Surrogate-model predictions for possibly hypothetical materials

With ML-RPBE, we obtain for the (0001) surface of Zr8ON8 (R3m) a DFT-RPBE adsorption energy E_ads of H of 0.04 eV.
With ML-r²SCAN+rVV10, we obtain for bilayer Na2WS4 (remark: this method failed a lab check) a work of separation W_sep of 0.218 J/m2.
With ML-r²SCAN and r²SCAN+rVV10, we obtain for Ag3LuBr2S2 (C2) an ε∞ of 5.34.
With ML-r²SCAN+rVV10, we obtain for Ccce AuSn4(010) on P-4m2 AlGaAs2(100) [zincblende (110)] (remark: this method failed a lab check) a W_sep of 0.77 J/m2.
With ML-r²SCAN+rVV10, we obtain for glassy Al0.82Nb0.18O1.68 (remark: a learned potential made the glass) a mass density of 3.64 g/cm3.
Calculations on the Ca-Al-Ga-Ag compound Ca3Al6GaAg4 (C2/m) with ML-r2SCAN yield an E_form of -0.30 eV per atom.
With ML-r2SCAN, we obtain for the a-SiO2/a-HfO2 heterostructure with a ternary oxide interlayer of 75 cation% Tl and 25 cation% Lu (remark: a learned potential made the glass; this method failed a lab check; the HfO2 is largely crystalline) a ΔVth of -0.972 V.
With ML-r²SCAN+rVV10, we obtain for CaPTe4 (P-1) a predicted bandgap energy of 0.43 eV.
Calculations on C2/m HgCdO2(100) on Pnma LaAsTe(100) with ML-r²SCAN+rVV10 with HSE06 band edges yield a valence-band offset (HgCdO2 minus LaAsTe) of -1.90 eV.
Calculations on GaNbO4 (Pnc2) with ML-HSE06 yield an ε∞ of 4.60.
Calculations on amorphous La50Ba26Ti24 oxide with ML-r2SCAN (remark: a learned potential made the glass) yield a total dielectric constant (electronic + ionic) of 20.5.
With ML-r2SCAN, we obtain for the sodium copper selenide NaCuSe (P4/nmm) (temperature: 300) an isotopically pure average lattice thermal conductivity at 300 K (r2SCAN, BTE) of 0.86 W/mK.
Calculations on TaReTe4 in bilayer form with ML-r²SCAN+rVV10 (remark: this method failed a lab check) yield a work of separation W_sep of 0.347 J/m2.
With ML-r²SCAN+rVV10, we obtain for a film of rutile IrO2 (110) on trigonal BaMg2As2 (0001), fit 2 (remark: this method failed a lab check) a W_sep of 2.15 J/m2.
With ML-r2SCAN, we obtain for the (110) facet of silver bismuth sulfide AgBiS2 (C2/c) a VBM depth below vacuum of 5.04 eV.
With ML-r2SCAN, we obtain for the Mn-Cu-Au compound MnCu2Au5 (Pbam) an E_form of -0.12 eV per atom.